Surrogate-model predictions

## monoclinic HfO2 (space group P21/c), O on Hf's site next to Si on Hf's site
ML-predicted HSE results
association energy (energy cost of separating the pair) for O_Hf⁻ + Si_Hf⁰ → (O_Hf–Si_Hf)⁻: 0.96 eV